Surrogate-model predictions

S on O's site next to interstitial vanadium (V, which isn't a vacancy) in monoclinic HfO2 in P21/c was studied in ML-predicted HSE, where its binding energy Eb for S_{O}^- + vanadium_{i}^2- -> (S_{O}-vanadium_{i})^3- (isolated defects minus complex) equals 0.59 eV.

Within ML-predicted r2SCAN, Ti(i) with charge +4 in SiC in P63mc (4H) is found to have a migration barrier of 2.5 eV.

Within estimated HSE06, the In_Al-Ti_Al pair in θ-Al2O3 is found to have a Fermi-level-dependent binding energy at mid-gap of 0.05 eV.

A nearest-neighbor pair of La at a Ga site and substitutional B on the Ga sublattice in wurtzite GaN in P63mc was studied in surrogate HSE06, where its charge-neutral pair binding energy equals 0.57 eV.

The Hf_W-Mn_i pair in bulk 2H-WSe2 was studied in ML-HSE06, where its binding energy for E_F pinned at the valence band's top equals 1.71 eV.

An extra Li atom between lattice sites in the first coordination shell of a single B vacancy in BN in F-43m was studied in ML-HSE06, where its charge-conserving binding energy for v_B(-2) + Li_i(+1) → v_B–Li_i(-1) equals 4.63 eV.

Within surrogate r2SCAN, interstitially diffusing Ga, q = +3 in bixbyite In2O3 is found to have a diffusion barrier of 1.06 eV.

Substitutional Be on the Sn site and a single C atom replacing O on neighbouring sites in tetragonal rutile SnO2 was studied in ML-predicted HSE06, where its complex binding energy for total charge +2 equals 5.18 eV.

Within ML-HSE06, a single Zn interstitial and interstitial H on neighbouring sites in wurtzite ZnO (remark: shallow levels aren't counted) is found to have a thermodynamic +3/+1 level above the valence band of 2.21 eV.

Within ML-estimated HSE06, the S_O-Co_i pair in monoclinic ZrO2 in P21/c (remark: shallow levels aren't counted) is found to have a 0/-1 ionization level above the VBM of 4.7 eV.

A single Be atom replacing Hf immediately neighbouring an extra N atom between lattice sites in Hf0.5Zr0.5O2 in hafnia's polar orthorhombic form, with Hf and Zr in alternate (001) planes was studied in ML-predicted HSE06, where its binding energy (positive if they attract) (between neutral defects) equals 4.52 eV.

As on O's site next to F on O's site in sinoite (Si2N2O) was studied in ML-predicted HSE06 (remark: shallow levels aren't counted), where its E(+2/+1) − E_VBM equals 0.59 eV.

Within surrogate r2SCAN, the 0 state of the interstitial Mo atom in AlN in P63mc (wurtzite) is found to have a migration energy of 2.19 eV.

Within ML-predicted HSE06, Nb on Zn's site next to Zn on Ga's site in crystalline InGaZnO4, with Ga and Zn ordered in rows (remark: shallow levels aren't counted) is found to have a (+2/+1) level measured from the valence band maximum of 2.49 eV.

Within ML-predicted HSE06, Ti substituting for Be next to the O vacancy in wurtzite BeO (remark: shallow levels aren't counted) is found to have a (0/-1) level measured from the valence band maximum of 7.16 eV.

Interstitial H beside substitutional Ga on the Si sublattice in alpha-quartz SiO2 was studied in estimated HSE06 (remark: shallow levels aren't counted), where its thermodynamic charge transition level (0/-2) from the valence band equals 6.44 eV.

Within ML-HSE06, the Sb_C-Sn_C complex in C in Fd-3m is found to have a binding energy in the neutral charge state of -3.4 eV.

Within ML-estimated HSE06, the Ba-on-Si substitution paired with the Be_Hf substitutional defect at nearest-neighbour distance in hafnon (HfSiO4) is found to have a complex binding energy, Ba_Si(-1) + Be_Hf(-2) → Ba_Si–Be_Hf(-3) of 1.27 eV.

A nearest-neighbor pair of a Be interstitial and a V_O vacancy in ceria (CeO2) in Fm-3m was studied in estimated HSE06 (remark: shallow levels aren't counted), where its +2/+1 level relative to the VBM equals 3.28 eV.

Within ML-estimated HSE06, substitutional Ca on the Sr sublattice paired with a Cu interstitial in tetragonal SrTiO3 is found to have an association energy for Ca_Sr(0) + Cu_i(+1) → Ca_Sr–Cu_i(+1) of 0.02 eV.

A nearest-neighbor pair of a Cl_i interstitial and Ag in place of one Si atom in silicon was studied in surrogate HSE06 (remark: shallow levels aren't counted), where its thermodynamic 0/-1 level above the valence band equals 0.9 eV.

The nearest-neighbour configuration of an extra Li atom between lattice sites and an extra F atom between lattice sites in anatase (TiO2) was studied in surrogate HSE06, where its charge-neutral pair binding energy equals 2.82 eV.

Diffusing C interstitials, q = -2 in MgO in Fm-3m (rock-salt) was studied in ML-HSE06, where its energy barrier for diffusion (excluding formation) equals 2.19 eV.